Machine-learning estimates for real and hypothetical materials (not first-principles results)

ML-r²SCAN run on NdPtP [P-6m2] finished: highest plasma frequency = 3.79 eV
ML-r²SCAN run on AsLiMo2O9 [Pmmn] finished: predicted gap slope with log volume = -0.72 eV